La8Ir3Te4S (R-3m)
functional: ML-r²SCAN+rVV10
bulk modulus: 65 GPa

Sr5Bi2P (C2/c), (110) surface
functional: ML-r²SCAN+rVV10
work function: 2.4 eV

Sr4AlMn3O12 (Im-3m)
functional: ML-r²SCAN
shear modulus: 120 GPa

Al5Ga4 (I4/mmm)
functional: ML-r²SCAN
formation energy: 0.1 eV/atom

Na2AgSb (Cmcm, no. 63), temperature: 300
functional: ML-r²SCAN+rVV10
mean lattice thermal conductivity with one isotope of each element at 300 K by the Boltzmann equation in r2SCAN: 1.4 W/(m K)

Rb3Ag2S4 (Cmcm, no. 63)
functional: ML-HSE
predicted band gap: 0.1 eV

(0001) RuV2 surface (P-3m1, no. 164)
functional: an ML model of the study of adsorption in HSE06 (starting from r²SCAN's structures)
adsorption energy of S by HSE06: -3.1 eV

C9H12INO3 (P2_1, no. 4)
functional: ML-HSE
predicted band gap: 4.6 eV